Surrogate-model predictions

- Pt2B(10-10)/CuInSe2(103): surrogate r²SCAN+rVV10 (remark: this method failed a lab check: work of separation) work of separation W_sep 1.62 J m-2
- YGe3(001)/V(100): surrogate r²SCAN+rVV10 work of separation W_sep 3.1 J m-2
- Pm-3m LaPb3(100) on F-43m BeS(100): surrogate r²SCAN+rVV10 (remark: this method failed a lab check: work of separation) work of separation W_sep 1.13 J m-2
- GaPO4(0001)/CuInO2(01-12): surrogate r²SCAN+rVV10 work of separation W_sep 1.32 J m-2
- Pm-3m ScPt3(110) on Fm-3m InTe(110): surrogate r²SCAN+rVV10 work of separation W_sep 2.6 J m-2
- P21/m TaS3(10-1) on R-3 Pd20Te7(11-20): surrogate r²SCAN+rVV10 work of separation W_sep 0.72 J m-2
- Pm(0001)/NiSi(111): surrogate r²SCAN+rVV10 work of separation W_sep 3.47 J m-2
- WC(10-10)/Tc(10-10): surrogate r²SCAN+rVV10 work of separation W_sep 5.2 J m-2
- Pt(111) on BeAl2O4(100) (olivine structure): surrogate r²SCAN+rVV10 (remark: this method failed a lab check: a work of adhesion's change between two substrates) work of separation W_sep 1.54 J m-2
- NbP(001)/MgAu(111): surrogate r²SCAN+rVV10 work of separation W_sep 2.97 J m-2
- ScSi(111)/Cu(111): surrogate r²SCAN+rVV10 work of separation W_sep 2.8 J m-2
- Mo(110)/ThO2(110) (fluorite type) stack: surrogate r²SCAN+rVV10 (remark: this method failed a lab check: a work of adhesion's change between two substrates) work of separation W_sep 1.36 J m-2